Surrogate-model predictions for possibly hypothetical materials

We ran ML-r²SCAN+rVV10 on fluorite-type CdF2(110) with a CoAl(110) overlayer (remark: this method failed a lab check) and found that its work of separation is 1.47 J/m².
We ran ML-DFT-r2SCAN on Au6Pt6AgInZn6 (space group P4mm) and found that its incompressibility is 165 GPa.
We ran ML-DFT-r2SCAN on Ba2Bi2Zn8O13 (space group Cm) and found that its electronic dielectric permittivity ε_el (r2SCAN meta-GGA) is 4.44.
When LaRu2Al2B (space group P4/mmm) is calculated with ML-DFT-r2SCAN, the average linear thermal expansion coefficient at 300 K is 7.5 ppm/K.
When Ba2ZnSn7 (space group P-4m2) is calculated with ML-DFT-r2SCAN, the incompressibility is 41.5 GPa.
We ran ML-DFT-r2SCAN on Y3LaS6 (space group Ia-3) and found that its average linear thermal expansion coefficient at 300 K is 7.5 ppm/K.
When a (100)-oriented ZnAg2AsSe4 surface (space group I-4) is calculated with ML-r²SCAN+rVV10, the surface energy per unit area is 0.38 J/m².
We ran ML-DFT-r2SCAN on a (001)-oriented LaSeF surface (space group P4/nmm) and found that its surface energy per unit area is 0.42 J/m².
We ran ML-r²SCAN+rVV10 on a (112)-oriented CrNd2Sb4 surface (space group P-4m2) and found that its surface energy per unit area is 0.93 J/m².
When TlLi23Sb8O32 (space group Cm) is calculated with ML-GW (G0W0@HSE06), the predicted bandgap is 4.75 eV.
We ran ML-r²SCAN on a learned potential's paths on Si migration by the interstitial mechanism in Gd2Co3Si5 (space group Ibam) (path: the easiest) and found that its diffusion energy barrier is 0.65 eV.
We ran ML-DD-RSH-CAM on a Si vacancy in Al5BiSi2Te4 (space group C2/m) (remark: further charges may be stable) and found that its (0/-) CTL above the VBM is 0.73 eV.
When Li at the Zn position in Sn2ZnMgAs2P2 (space group Cm) is calculated with ML-DFT-HSE06 (remark: further charges may be stable), the (0/-) CTL above the VBM is 0.01 eV.
When Co9Fe3O4F22 (space group Cc) is calculated with ML-r²SCAN+U, the m_e* is 24.8 m_0.
We ran ML-r²SCAN+rVV10, quasi-harmonic to first order on InTeCl (space group P21/c) and found that its mean linear thermal expansion coefficient at 300 K from r2SCAN is 20.8 ppm/K.
We ran ML-r²SCAN+rVV10 with HSE06 band edges on F-43m BeS(110) on F-43m VFeSb(110) and found that its valence-band edge of BeS above that of VFeSb is -1.82 eV.
When monoclinic tungsten trioxide-type WO3(001) with a Mo(110) overlayer is calculated with ML-r²SCAN+rVV10 (remark: this method failed a lab check), the work of separation is 1.89 J/m².
When amorphous In15Ge19Te20Se46 is calculated with ML-r²SCAN+rVV10 (remark: a learned potential made the glass), the gravimetric density is 5.06 g/cm^3.
When SrTl3AsSeO7 (space group R3) is calculated with ML-DFT-r2SCAN, the formation enthalpy is -1.34 eV per atom.
We ran ML-r²SCAN+rVV10 with HSE06 band edges on the ML HfS2/PdBi2 interface (remark: this method failed a lab check) and found that its n-SBH is 0.24 eV.
When the (110) surface of BaCaSc4Ti4N10 (space group Cmmm) is calculated with ML-DFT-r2SCAN, the WF is 2.24 eV.
When CoBi2 (space group P6/mmm) is calculated with ML-PBEsol+SOC, the intrinsic resistivity at 300 K is 45.2 micro-ohm cm.
When Ag(001) on KMgF3(110) (cubic perovskite structure) is calculated with ML-r²SCAN+rVV10 (remark: this method failed a lab check), the work of separation is 0.46 J/m².
When TiO2(100) (rutile type) with a Mg(0001) overlayer is calculated with ML-r²SCAN+rVV10 (remark: this method failed a lab check), the work of separation is 1.27 J/m².
When Cr in Co at 600 K is calculated with ML-DFT-r2SCAN, the ΔG_seg at grain boundaries is -0.20 eV.
We ran ML-DFT-r2SCAN on amorphous Co79Zr21 (remark: a learned potential made the glass) and found that its formation energy relative to the pure elements is -0.04 eV per atom.
We ran ML-r²SCAN+rVV10 with HSE06 band edges on tetragonal MgSiAs2(101) on monoclinic Al2O3(100) and found that its valence-band edge of MgSiAs2 above that of Al2O3 is 3.62 eV.
We ran ML-DFT-r2SCAN on amorphous N25Ge32Mg21Cu22 (remark: a learned potential made the glass; the modulus is about 15% above a fully relaxed glass's) and found that its elastic modulus is 84 GPa.
When Mg3HgTe4 (space group P-43m) is calculated with ML-DFT-r2SCAN, the predicted bandgap is 1.60 eV.
We ran ML-DFT-r2SCAN on Co4MnBi2SiSb2 (space group P3m1) and found that its incompressibility is 81 GPa.
When Ag3V4AlScO15 (space group P-1) is calculated with ML-DFT-r2SCAN (remark: without LO-TO splitting), the highest phonon wavenumber at q = 0 (without LO–TO splitting) is 934 1/cm.
We ran ML-HSE06+SOC on the AlAsSb (Sb fraction 0.75)–AlAsSb (Sb fraction 0.375) heterointerface on a (001) GaAs substrate (remark: this method failed a lab check) and found that its conduction-band edge of AlAs0.625Sb0.375 above that of AlAs0.25Sb0.75 is 0.05 eV.